Estimates from a network trained on simulations for possibly hypothetical materials.

InSiP3 in Pnma, orthorhombic, ruthenium incorporated on the phosphorus sublattice (Ru_P); ML-r2SCAN with HSE06 band edges (remark: further charges may be stable); (0/+1) defect level above the top of the valence band 0.16 eV